At the ML-r2SCAN meta-GGA level, a (100) slab of monoclinic AgYbRbFrF6 (space group P2_1/c) (from the bulk band edges) shows an ionization energy of 4.6 eV.

According to ML-r2SCAN meta-GGA, a (01-18) slab of rhombohedral CaMg3O4 (space group R-3m) (from the bulk band edges) has an ionization energy of 4.8 eV.

At the ML-HSE06 hybrid DFT level, a (110) slab of monoclinic ordered CdGeAs1.5P0.5 (space group C2) (from the bulk band edges) shows an ionization energy of 4.9 eV.

According to ML-HSE06 hybrid DFT, a (001) slab of orthorhombic LiBiS2 (space group Pnma) (from the bulk band edges) has an ionization energy of 6.4 eV.